Estimates, from a fitted model

# ML-estimated band gap [eV]; ML-estimated mean atomic volume [Å³ per atom]; ML-estimated thermal conductivity k [W/m·K]; ML-estimated highest phonon frequency [cm⁻¹]; ML-estimated Debye temperature [kelvins]
SrBr2O6, 5.31 16.37 1.6 830 257
Ge2Cd0.8Mn0.2I6, 2.39 36.0 0.60 190 130
O5Sc2Sr2, 5.36 14.52 3.0 700 466
Zn0.46In0.54S0.3P0.7, 1.89 22.7 7.5 360 315
Rb2Sn(NaTe2)2, 1.51 38.5 0.49 220 126
Ba3Dy2Mg3P6O24, 7.38 12.80 1.9 1100 458
Lu2Sn3Pt3S15, 1.37 21.0 4.5 350 247
Zn0.32Mg0.68S, 4.34 21.4 4.7 380 356